Properties predicted by machine learning (not first-principles results).

Zr3Ge17Te5 in Amm2, orthorhombic was studied in ML-GGA-PBEsol, where its predicted band gap equals 0.00 eV.